ML estimates (not calculations)

When Al0.6875Ga0.3125As0.5625Sb0.4375/InAs0.6875P0.3125 on GaSb(001) is calculated with ML-HSE06 with spin–orbit coupling (remark: this method failed a lab check), the VBM of Al0.6875Ga0.3125As0.5625Sb0.4375 relative to InAs0.6875P0.3125 is 0.23 eV.
When the (001) facet of SrNi2Sn2 [#129] is calculated with ML-DFT-r2SCAN, the γ_surf is 1.02 J/m².
When the (10-12) facet of BaSr2Be6Al3As9 [#173] is calculated with ML-DFT-r2SCAN, the VBM depth below vacuum is 4.24 eV.
When bilayer VRhTe4 is calculated with ML-r2SCAN+rVV10 (remark: this method failed a lab check), the work of separation W_sep is 0.417 J/m².
We ran ML-r2SCAN+U on CrTiTeO6 [#163] and found that its formation enthalpy is -2.16 eV/atom.
When Mg4Zr6F15 [#38] is calculated with ML-DFT-r2SCAN, the incompressibility is 73 GPa.
When a copper(100) contact to ML WSSe (Se side down) is calculated with ML-r2SCAN+rVV10 with HSE06 band edges (remark: this method failed a lab check), the n-SBH is 0.86 eV.
When the (100) facet of zircon-type HoVO4 is calculated with ML-DFT-r2SCAN, the meta-GGA (r2SCAN) adsorption energy for *O is 3.49 eV.